Machine-learning estimates, not calculations

Within surrogate r2SCAN+rVV10, P-3m1 HfTe2(0001) on R-3m Sb(0001) is found to have a work of separation of 0.28 J/m².

Within surrogate r2SCAN+rVV10, Pm-3m MgAu(111) on Fm-3m CeO2(111) (remark: this method failed a lab check: work of separation) is found to have a work of separation of 1.51 J/m².

Within surrogate r2SCAN+rVV10, a TaN(10-11) (P-62m)/Pd4Se(001) (P-421c) junction is found to have a work of separation of 3.3 J/m².

a BP(111)B (F-43m)/PtF4(110) (Fdd2) junction was studied in surrogate r2SCAN+rVV10, where its work of separation equals 3.2 J/m².

P63/mmc Co(10-10) on P63/mmc Zr(10-10) was studied in surrogate r2SCAN+rVV10, where its work of separation equals 4.14 J/m².

Fm-3m Co2MnSi(110) on Pm-3m ScRh3(100) was studied in surrogate r2SCAN+rVV10, where its work of separation equals 4.5 J/m².

Within surrogate r2SCAN+rVV10, a KLuS2(0001) (R-3m)/TlErS2(0001) (R-3m) junction is found to have a work of separation of 0.82 J/m².

Au(111) on GeO2(101) (rutile structure) was studied in surrogate r2SCAN+rVV10 (remark: this method failed a lab check: a work of adhesion's change between two substrates), where its work of separation equals 0.75 J/m².

Within surrogate r2SCAN+rVV10, a ZnS(100) (F-43m)/MnSe(100) (Fm-3m) junction is found to have a work of separation of 0.98 J/m².

Within surrogate r2SCAN+rVV10, a MnPt(110) (P4/mmm)/Si(110) (Fd-3m) junction (remark: this method failed a lab check: work of separation) is found to have a work of separation of 3.17 J/m².

a Rh(110) (Fm-3m)/Sr2NI(0001) (R-3m) junction was studied in surrogate r2SCAN+rVV10 (remark: this method failed a lab check: work of separation), where its work of separation equals 0.8 J/m².

a NbSb2(10-1) (C2/m)/MoTe2(0001) (P63/mmc) junction was studied in surrogate r2SCAN+rVV10 (remark: this method failed a lab check: work of separation), where its work of separation equals 0.35 J/m².

Within surrogate r2SCAN+rVV10, a ThRh3(110) (Pm-3m)/SrZrN2(10-14) (R-3m) junction (remark: this method failed a lab check: work of separation) is found to have a work of separation of 2.24 J/m².

Within surrogate r2SCAN+rVV10, P-6m2 WC(10-10) on I4/mcm RbN3(112) (remark: this method failed a lab check: work of separation) is found to have a work of separation of 0.67 J/m².

Within surrogate r2SCAN+rVV10, a Ti2AlN(0001) (P63/mmc)/TiAl3(001) (I4/mmm) junction is found to have a work of separation of 4.53 J/m².

Within surrogate r2SCAN+rVV10, an Au(111) (Fm-3m)/SrO2(001) (I4/mmm) junction (remark: this method failed a lab check: work of separation) is found to have a work of separation of 0.68 J/m².

Within surrogate r2SCAN+rVV10, a V3Si(111) (Pm-3n)/Ca4Sb2O(001) (I4/mmm) junction (remark: this method failed a lab check: work of separation) is found to have a work of separation of 1.45 J/m².

Within surrogate r2SCAN+rVV10, a PtSi(100) (Pnma)/CuAu(101) (P4/mmm) junction is found to have a work of separation of 2.57 J/m².

a BaZnO2(01-12) (P3121)/Rh2S3(100) (Pbcn) junction was studied in surrogate r2SCAN+rVV10, where its work of separation equals 1.17 J/m².

Within surrogate r2SCAN+rVV10, a Ta2Si(211) (I4/mcm)/Fe2B(101) (I4/mcm) junction is found to have a work of separation of 4.34 J/m².

P63/mmc Hf2S(10-12) on Fm-3m SrTe(100) was studied in surrogate r2SCAN+rVV10 (remark: this method failed a lab check: work of separation), where its work of separation equals 1.09 J/m².

a Sr3Ti2O7(001) (I4/mmm)/CsPbBr3(100) (Pm-3m) junction was studied in surrogate r2SCAN+rVV10, where its work of separation equals 0.67 J/m².

a HfS2(0001) (P-3m1)/YI3(0001) (R-3) junction was studied in surrogate r2SCAN+rVV10, where its work of separation equals 0.2 J/m².

a MgH2(110) (P42/mnm)/Ag3AsS3(11-20) (R3c) junction was studied in surrogate r2SCAN+rVV10, where its work of separation equals 0.96 J/m².